HgBa₂Br₆ (space group P2₁/c, no. 14)
functional: ML-r2SCAN+rVV10 shifted to the HSE06 gap
Δn(589 nm): 0.04

C12H18N2O2 (space group C2/c)
functional: ML-r2SCAN+rVV10 shifted to the HSE06 gap
Δn(589 nm): 0.20

SnMn₂CaO₆ (space group P2₁, no. 4)
functional: ML-r2SCAN+U shifted to the HSE06 gap
Δn(589 nm): 0.3

HfTaAg3F12 (space group P-3m1)
functional: ML-r2SCAN shifted to the HSE06 gap
Δn(589 nm): 0.018

Se6H7BrN2O3Pb (space group P21/c)
functional: ML-r2SCAN+rVV10 shifted to the HSE06 gap
Δn(589 nm): 0.3

Tl2AcPuO6 (space group P21/c)
functional: ML-r2SCAN shifted to the HSE06 gap
Δn(589 nm): 0.07

TcY₃Na₃O₈ (space group R-3m, no. 166)
functional: ML-r2SCAN shifted to the HSE06 gap
Δn(589 nm): 0.15

AlMg₂LiS₄ (space group I-4, no. 82)
functional: ML-r2SCAN shifted to the HSE06 gap
Δn(589 nm): 0.007

Cs3BiCd2O6 (space group Pm)
functional: ML-r2SCAN shifted to the HSE06 gap
Δn(589 nm): 0.10

W₅Pb₄CoMn₃Cl₁₅ (space group Pnnm, no. 58)
functional: ML-r2SCAN+rVV10 shifted to the HSE06 gap
Δn(589 nm): 0.21

CsDy2Ag3Se5 (space group Cmcm)
functional: ML-r2SCAN+rVV10 shifted to the HSE06 gap
Δn(589 nm): 0.15

Cs₂SHI (space group P2₁/m, no. 11)
functional: ML-r2SCAN shifted to the HSE06 gap
Δn(589 nm): 0.022

HfDy₂O₅ (space group Pnma, no. 62)
functional: ML-r2SCAN shifted to the HSE06 gap
Δn(589 nm): 0.017

C₂₃H₂₂BrN₃O₃ (space group P1, no. 1)
functional: ML-r2SCAN+rVV10 shifted to the HSE06 gap
Δn(589 nm): 0.3

Sb₂AsN₉ (space group R3m, no. 160)
functional: ML-r2SCAN+rVV10 shifted to the HSE06 gap
Δn(589 nm): 0.25

CaMgSi2F12 (space group Pmm2)
functional: ML-r2SCAN shifted to the HSE06 gap
Δn(589 nm): 0.004